amorphous Si2Pm2O7 on GaN by ML-r²SCAN with hybrid band edges (remark: a learned potential made the glass; this method failed a lab check; 4f levels left out) => electron barrier 2.67 eV
ScAgAl in F-43m, #216 by ML-DFT-r2SCAN => plasma frequency 4.55 eV
Pm6Mg9TiNb4Hg9 in P4/nmm by ML-DFT-r2SCAN => energy of formation -0.28 eV/atom
Sn3Re gate on amorphous ZrO2, with 4.5 interfacial O atoms per nm² by ML-DFT-r2SCAN (remark: a learned potential made the glass) => unrelaxed work of separation 1.93 J/m²
Sr3Y3In10 in Cmcm by ML-DFT-r2SCAN => energy of formation -0.57 eV/atom
rhodium containing dissolved zinc at 850 kelvin by ML-DFT-r2SCAN => free energy of segregation to grain boundaries -0.24 eV
rhombohedral perovskite HgTiO3 in R3c, #161 by ML-G0W0 with spin-orbit coupling => estimated band gap 2.67 eV
TiB2(10-12) [P6/mmm] deposited on Lu2WO6(100) [P2/c] by ML-r²SCAN+rVV10 with HSE06 band edges (remark: this method failed a lab check) => electron barrier 0.53 eV
Al3Cd9Te2As3SeS6 in R3 by ML-r²SCAN+rVV10 (remark: without LO-TO splitting) => top optical phonon 406 cm-1
Zr5Hg3 in I4/mcm, #140, (111) face by ML-DFT-r2SCAN => work function 3.81 eV
Ca2IrB in R3m, (11-20) surface by ML-DFT-PBEsol => surface energy 0.96 J/m2
Zn2Ge3Te5 in R3m by ML-DFT-r2SCAN => estimated band gap 0.98 eV
ScRh3Ge2 in Imma, #74, Sc diffusing interstitially, path: the easiest by ML-r²SCAN on a learned potential's paths => migration barrier 1.11 eV
TlMnNbS4 in Imma, #74 by ML-DFT-r2SCAN => plasma frequency 1.93 eV
a-Sb–Te (9 at.% Sb and 91 at.% Te) by ML-r²SCAN+rVV10 (remark: a learned potential made the glass) => Young's modulus 19.7 GPa
Pa-3 PdSb2(111) on Pnma SnS(100) by ML-r²SCAN+rVV10 (remark: this method failed a lab check) => work of separation 0.87 J/m²